{"formula": "PaRb2F6", "sg": "P42/mnm", "xc": "ML-r2SCAN+rVV10, without spin-orbit coupling, over all directions", "me* [mₑ]": 1.0}
{"formula": "GdFrO2", "sg": "P63/mmc", "xc": "ML-DFT (r2SCAN)", "me* [mₑ]": 0.5}